Estimated by a model fitted to DFT

ML-r2SCAN+rVV10 gives the AgScO2(01-12) [R-3m]/YPtSb(110) [F-43m] interface an ideal work of separation (W_sep) of 1.69 J/m^2.

ML-r2SCAN+rVV10 predicts that the AlTi4N3(0001) [P63/mmc]/GeTe(11-20) [R3m] interface (remark: this method failed a lab check: work of separation) has an ideal work of separation (W_sep) of 2.88 J/m^2.

ML-r2SCAN+rVV10 gives the Pt(100) [Fm-3m]/CuI(100) [F-43m] interface (remark: this method failed a lab check: work of separation) an ideal work of separation (W_sep) of 1.36 J/m^2.

ML-r2SCAN+rVV10 predicts that the Hf2Te(001) [C2/m]/ZrSi2(010) [Cmcm] interface has an ideal work of separation (W_sep) of 2.27 J/m^2.

ML-r2SCAN+rVV10 gives the Bi2Al4O9(010) [Pbam]/Mg2Si(110) [Fm-3m] interface an ideal work of separation (W_sep) of 0.68 J/m^2.

ML-r2SCAN+rVV10 predicts that the RbAu(100) [Pm-3m]/La2O2Se(01-11) [P-3m1] interface has an ideal work of separation (W_sep) of 0.56 J/m^2.

ML-r2SCAN+rVV10 predicts that I4/mmm TaNi2(112) on I4/mcm W5Si3(100) has an ideal work of separation (W_sep) of 4.39 J/m^2.

ML-r2SCAN+rVV10 predicts that I-42d AgGaTe2(101) on Pm-3m KHgF3(110) has an ideal work of separation (W_sep) of 1.09 J/m^2.

ML-r2SCAN+rVV10 gives the Ca2Ge(100) [Pnma]/Ga2O3(0001) [R-3c] interface an ideal work of separation (W_sep) of 2.53 J/m^2.

ML-r2SCAN+rVV10 predicts that the Ni3Sn4(001) [C2/m]/Pd20Te7(01-12) [R-3] interface has an ideal work of separation (W_sep) of 2.29 J/m^2.

ML-r2SCAN+rVV10 gives the Mn5Ge3(10-10) [P63/mcm]/Nb3Pt(110) [Pm-3n] interface an ideal work of separation (W_sep) of 4.07 J/m^2.

ML-r2SCAN+rVV10 gives the LaGa2(10-12) [P6/mmm]/CsPbBr3(100) [Pm-3m] interface (remark: this method failed a lab check: work of separation) an ideal work of separation (W_sep) of 1.29 J/m^2.

ML-r2SCAN+rVV10 predicts that the AlSb(110) [F-43m]/Bi2In4S9(001) [P21/m] interface has an ideal work of separation (W_sep) of 0.76 J/m^2.

ML-r2SCAN+rVV10 predicts that Al(111)/LiAlO2(100) (remark: this method failed a lab check: a work of adhesion's change between two substrates) has a separation work of 0.41 J/m^2.

ML-r2SCAN+rVV10 gives the CoGa3(111) [P42/mnm]/SnTe(111) [Fm-3m] interface (remark: this method failed a lab check: work of separation) an ideal work of separation (W_sep) of 1.12 J/m^2.

ML-r2SCAN+rVV10 gives the LiZn(100) [Fd-3m]/SrF2(111) [Fm-3m] interface (remark: this method failed a lab check: work of separation) an ideal work of separation (W_sep) of 0.49 J/m^2.